Compound; Space group; Method; Electronic polarizability [Å³ per formula unit]
RuSeS; P213; ML-HSE; 10
LiSc4AlS8; #216; ML-r²SCAN; 43
Na3MgGaSi2O8; #18; ML-r²SCAN; 15
In7Te10; R32; ML-HSE; 85
RaSc2S4; #62; ML-HSE; 24
CoWF6; #148; ML-HSE; 8
Mn3Ta2O8; I41/a; ML-r2SCAN+U and HSE06; 20
ZnGaInTe4; P-1; ML-r²SCAN; 39
Tl2TiZr3O9; P63/m; ML-HSE; 30
Ba6V4CoI2O24; #166; ML-r2SCAN+U and HSE06; 55
BaRaTe2; #166; ML-r2SCAN and r2SCAN+rVV10; 24
NaTh2(PO4)3; #15; ML-r²SCAN; 23
TiGa2BiSbMoO12; #149; ML-r2SCAN and HSE06; 27
ZnSbAsO6; P-31c; ML-r²SCAN; 11
Hf2Se(PSe4)2; Cmce; ML-HSE; 54
Na2InTeO4F3; #2; ML-r²SCAN; 12